Estimated by a model fitted to DFT

ML-HSE06 run on zinc blende GaAs (#216), complex of an iron substitutional on gallium and an interstitial iron atom (Fe_Ga–Feᵢ) (remark: shallow levels aren't counted) finished: (0/-) charge transition level above the VBM = 1.15 eV
ML-estimated HSE06 run on zinc-blende InP (F-43m), Ga on P's site next to Ge on In's site finished: binding energy E_b (positive = bound) for neutral defects = 1.41 eV
ML-r²SCAN run on La2O3 (P-3m1), Si migration by the vacancy mechanism, hexagonal, on O's site, paired with a vacancy of O, charge 0 finished: migration barrier = 2.19 eV
ML-predicted HSE06 run on diamond-cubic Ge, complex of a substitutional arsenic impurity and an interstitial lithium atom (As_Ge–Liᵢ) finished: binding energy E_b (positive = bound) for (As_Ge–Liᵢ)[0] from As_Ge[+] + Liᵢ[+] + 2 e⁻ = 0.05 eV
estimated HSE06 run on 4H-SiC (#186), complex of a carbon vacancy and an interstitial fluorine atom (V_C–Fᵢ) finished: binding energy E_b (positive = bound) for neutral defects = 4.31 eV
ML-predicted HSE06 run on 2H-MoS2 (P63/mmc), Nb on Mo's site next to a vacancy of Mo (remark: shallow levels aren't counted) finished: (-/2-) charge transition level above the VBM = 0.65 eV
surrogate r²SCAN run on HfO₂ (#14), diffusion of hafnium-site arsenic via hafnium vacancies, monoclinic, -3 charge state finished: migration barrier = 3.52 eV
ML-estimated HSE06 run on wurtzite AlN, complex of a silver substitutional on aluminum and an interstitial oxygen atom (Ag_Al–Oᵢ) finished: binding energy E_b (positive = bound) for Fermi level in the middle of the gap = 0.42 eV
ML-HSE06 run on argutite (GeO₂), complex of an interstitial chlorine atom and an interstitial cobalt atom (Clᵢ–Coᵢ) (remark: shallow levels aren't counted) finished: (4+/3+) charge transition level below the CBM = 3.55 eV
ML-predicted HSE06 run on ZnGaInO₄ (#10), complex of a strontium substitutional on indium and an yttrium substitutional on zinc (Sr_In–Y_Zn), ordered alloy structure (remark: shallow levels aren't counted) finished: (+/0) charge transition level above the VBM = 0.21 eV
ML-estimated r²SCAN run on Cu₂O (#224), migration of the molybdenum interstitial, cuprite, +3 charge state finished: migration barrier = 0.99 eV
estimated r²SCAN run on MgO (#225), diffusion of oxygen-site chlorine via oxygen vacancies, rock-salt, +1 charge state finished: migration barrier = 4.84 eV
surrogate HSE06 run on monoclinic ZrO2 (P21/c), S on O's site next to Sr on Zr's site finished: binding energy E_b (positive = bound) for (S_O–Sr_Zr)[0] from S_O[2+] + Sr_Zr[2-] = 1.45 eV
ML-HSE06 run on β-Ga2O3 (C2/m), B on Ga's site next to Cl on O's site finished: binding energy E_b (positive = bound) for Fermi level in the middle of the gap = 0.84 eV
ML-estimated HSE06 run on diamond cubic Si (Fd-3m), Li on Si's site next to interstitial C finished: binding energy E_b (positive = bound) for (Li_Si–Cᵢ)[-] from Li_Si[-] + Cᵢ[0] = 1.88 eV
ML-predicted HSE06 run on C (#227), complex of a substitutional silver impurity and a substitutional beryllium impurity (Ag_C–Be_C) (remark: shallow levels aren't counted) finished: (+/0) charge transition level above the VBM = 0.78 eV
ML-HSE06 run on zinc-blende AlAs (F-43m), I on As's site next to Li on Al's site finished: binding energy E_b (positive = bound) for (I_As–Li_Al)[+] from I_As[2+] + Li_Al[-] = 1.45 eV
estimated HSE06 run on hexagonal BN, complex of a tantalum substitutional on boron and an interstitial copper atom (Ta_B–Cuᵢ) (remark: shallow levels aren't counted) finished: (0/-) charge transition level above the VBM = 4.18 eV
ML-estimated HSE06 run on cubic Sc2O3 (Ia-3), As on O's site next to interstitial vanadium (V, which isn't a vacancy) (remark: shallow levels aren't counted) finished: (0/-) charge transition level above the VBM = 4.96 eV
ML-HSE06 run on ZrHfO₄ (#7), complex of a phosphorus substitutional on oxygen and a titanium substitutional on hafnium (P_O–Ti_Hf), ordered alloy structure (remark: shallow levels aren't counted) finished: (5+/3+) charge transition level above the VBM = 2.07 eV
ML-predicted HSE06 run on zinc blende GaP, complex of an indium substitutional on gallium and a tungsten substitutional on gallium (In_Ga–W_Ga) finished: binding energy E_b (positive = bound) for neutral defects = 0.07 eV
ML-HSE06 run on α-quartz SiO₂ (#154), complex of a gallium substitutional on oxygen and a gallium substitutional on silicon (Ga_O–Ga_Si) (remark: shallow levels aren't counted) finished: (2+/+) charge transition level above the VBM = 2.23 eV
surrogate HSE06 run on sapphire (Al₂O₃), complex of a magnesium substitutional on aluminum and an interstitial potassium atom (Mg_Al–Kᵢ) finished: binding energy E_b (positive = bound) for neutral defects = 8 eV
ML-estimated HSE06 run on wurtzite GaN (#186), complex of a lithium substitutional on gallium and an interstitial iron atom (Li_Ga–Feᵢ) finished: binding energy E_b (positive = bound) for (Li_Ga–Feᵢ)[+] from Li_Ga[-] + Feᵢ[2+] = 3.34 eV
ML-r²SCAN run on In₂O₃ (#206), migration of the nitrogen interstitial, bixbyite, -1 charge state finished: migration barrier = 1.73 eV
ML-predicted HSE06 run on cubic Y2O3 (Ia-3), Na on Y's site next to interstitial O finished: binding energy E_b (positive = bound) for (Na_Y–Oᵢ)[2-] from Na_Y[2-] + Oᵢ[0] = 0.39 eV
ML-HSE06 run on zinc-blende ZnSe (F-43m), Hf on Zn's site next to Y on Zn's site finished: binding energy E_b (positive = bound) for (Hf_Zn–Y_Zn)[+] from Hf_Zn[0] + Y_Zn[+] = 0.2 eV
estimated HSE06 run on wurtzite ZnO (P63mc), Ga on Zn's site next to Ta on Zn's site finished: binding energy E_b (positive = bound) for neutral defects = -0.48 eV
ML-HSE06 run on rhombohedral LaAlO3 (R-3c), C on La's site next to F on O's site (remark: shallow levels aren't counted) finished: (3+/2+) charge transition level above the VBM = 0.26 eV
ML-predicted HSE06 run on rutile SnO2 (P42/mnm), P on O's site next to interstitial C finished: binding energy E_b (positive = bound) for (P_O–Cᵢ)[3+] from P_O[+] + Cᵢ[2+] = 2.39 eV
ML-HSE06 run on zircon (ZrSiO₄), complex of a tin substitutional on zirconium and a tin substitutional on zirconium (Sn_Zr–Sn_Zr) finished: binding energy E_b (positive = bound) for neutral defects = -0.01 eV
ML-estimated r²SCAN run on TaLiO₃ (#161), migration of the tungsten interstitial, rhombohedral, +3 charge state finished: migration barrier = 2.5 eV